# Values estimated by a neural network for known or invented materials (not first-principles results)

Calculations on C<sub>6</sub>H<sub>2</sub>O<sub>2</sub>Cl<sub>4</sub>·3H<sub>2</sub>O (P-1, No. 2) with ML-HSE06 yield an estimated VBM–CBM gap of 4.89 eV.